Estimates from a network trained on simulations for materials that may not exist (not first-principles results):

[ML-hybrid DFT (HSE06)] YGa5N6 [C2/m], (10-1) surface, from the bulk band edges: VBM depth below vacuum = 4.87 eV
[ML-DFT (r2SCAN)] Cr2Nb3 [Fmmm]: G = 53 GPa
[ML-DFT (r2SCAN)] hexagonal Al [P6_3/mmc, no. 194], isolated Mn impurity: heat of solution ΔH_sol from the pure element = -0.52 eV
[ML-r2SCAN+rVV10] tetragonal KSr4Sb3O(100) [I4/mcm, no. 140], from the bulk band edges: VBM depth below vacuum = 2.57 eV
[ML-DFT (r2SCAN)] V on ZnO(10-10): interface energy per unit area = -0.96 J m⁻²
[ML-DFT (r2SCAN)] orthorhombic lanthanum indium tungsten nitride (LaInW2N4) [Cmcm, no. 63]: heat of formation = -0.65 eV/atom
[ML-DFT (r2SCAN)] triclinic lead tungsten oxide (Pb3WO9) [P1, no. 1]: high-frequency dielectric constant = 6.54
[ML-DFT (r2SCAN)] amorphous SiO2/HfO2 stack with an oxide layer whose cations are 50% ytterbium and 50% zirconium at a combined areal density of 3.6×10¹⁴ cm⁻² (remark: a learned potential made the glass; this method failed a lab check; the HfO2 is largely crystalline): shift in threshold voltage = -0.148 V
[ML-DFT (r2SCAN)] triclinic MnFe3Co2Al2 intermetallic [P-1, no. 2]: B_0 = 155 GPa
[ML-r2SCAN and r2SCAN+rVV10] monoclinic lead protactinium selenide (Pb3Pa2Se8) [C2/m, no. 12]: high-frequency dielectric constant = 9.0
[ML-DFT (r2SCAN)] cubic aluminum hafnium nitride (AlHfN2) [Fd-3m, no. 227]: predicted band gap E_g = 0.00 eV
[ML-DFT-PBEsol] orthorhombic magnesium cobalt boride (Mg2Co5B4) [Pbam, no. 55]: electrical resistivity at 300 K = 31.2 μΩ·cm
[an ML model of the study of adsorption in HSE06+D4 (starting from r2SCAN's structures)] orthorhombic silver tin iridium sulfide (AgSnIrS3) [Cmcm, no. 63], (130) facet: ΔE_S* (HSE06+D4) = -0.47 eV
[ML-r2SCAN+rVV10 with HSE06 band edges] Fe (110)/LaGaO3 (010) interface: electron injection barrier = 2.42 eV
[ML-r2SCAN with HSE06 band edges] rhombohedral lithium strontium phosphide (Li4SrP2) [R-3m, no. 166], Eu atom occupying a Li lattice site, growth conditions giving the lowest defect formation energy (remark: further charges may be stable): formation energy (E_F = E_g/2) = 0.96 eV
[ML-DFT (r2SCAN)] Co5SiC [P4/mmm]: B_0 = 230 GPa
[ML-HSE06 + spin-orbit coupling] interface of AlAs with ZnSe0.875S0.125 on a (001) MgS0.125Te0.875 substrate (remark: this method failed a lab check): conduction band offset of ZnS0.125Se0.875 with respect to AlAs = -0.22 eV
[ML-DFT (r2SCAN)] monoclinic zirconium nickel phosphide (ZrNi3P2) [C2/m, no. 12], (20-1) facet: vacuum work function = 4.01 eV
[ML-r2SCAN+rVV10 with HSE06 band edges] Fm-3m Co(110) on R-3 BaSnF6(11-20) (remark: this method failed a lab check): electron injection barrier = 1.00 eV
[ML-HSE06+D3] GeSnI4 [R-3m]: heat of formation = -0.40 eV/atom
[ML-r2SCAN+U+rVV10] monoclinic PF3·6H2O [P2_1/c, no. 14]: electron effective mass m* = 0.58 mₑ
[ML-r2SCAN+rVV10 with HSE06 band edges] cubic BaZrO3 (110)/CaHfO3 (110) (Pm-3m) interface, coincidence cell 2: valence band offset of BaZrO3 with respect to CaHfO3 = -0.16 eV
[ML-r2SCAN+U] Au4Hf3O8 [R-3m]: G = 36.1 GPa
[ML-r2SCAN+rVV10 with HSE06 band edges] Cd(0001) on LaAlO3(10−10) (rhombohedral perovskite structure): electron injection barrier = 1.48 eV